Calculated results with some random noise added

* HfZrO4 [Pc], single Y atom replacing Hf as a nearest neighbour of substitutional C on the O site, an ordered alloy: approximate HSE06 +1/-1 level relative to the VBM 3.3 eV
* monoclinic HfO2, N_O-Li_i complex: approximate HSE06 ε(+3/+2) referenced to the valence band edge 1.55 eV
* monoclinic ZrO2 [P21/c], Ba on Zr's site: approximate HSE06 (remark: the host may rearrange around Ba_Zr(+2); the host may rearrange around Ba_Zr(+1); a lower state of Ba_Zr(+1) may be missing; a lower state of Ba_Zr(+2) may be missing) energy of the +2/+1 transition above the valence band top 0.47 eV
* diamond, mobile interstitial Ti with charge 0: approximate HSE06 long-range migration barrier (in all three dimensions) 1.76 eV